Surrogate-model predictions for real and hypothetical materials.

Calculations on the AlAs1−xSbx (x = 0.3125)/GaAs1−xSbx (x = 0.1875) heterojunction, coherently strained to (001)-oriented GaAs with ML-HSE06 + spin-orbit coupling (remark: this method failed a lab check) yield a valence-band edge of the first layer above that of the second layer of -0.27 eV.
Calculations on the AlxGa1−xP (x = 0.875)/In0.125Al0.1875Ga0.6875As heterojunction, coherently strained to (110)-oriented GaP with ML-HSE06 + spin-orbit coupling (remark: this method failed a lab check) yield a valence-band edge of the first layer above that of the second layer of -1.25 eV.
Calculations on the Si1−xGex (x = 0.90625)/GaAs1−xSbx (x = 0.5) heterojunction, coherently strained to (001)-oriented GaAs with ML-HSE06 + spin-orbit coupling (remark: this method failed a lab check) yield a valence-band edge of the first layer above that of the second layer of -0.10 eV.
With ML-HSE06 + spin-orbit coupling, we obtain for the In0.625Ga0.375As0.125P0.875/InxAl1−xAs (x = 0.8125) heterojunction, coherently strained to (110)-oriented MgSe (remark: this method failed a lab check) a valence-band edge of the first layer above that of the second layer of -0.26 eV.